formula  symmetry  method  rate of change of the band gap with pressure [meV/GPa]
AsF3Fe3O3  P4mm  ML-r2SCAN+U  -1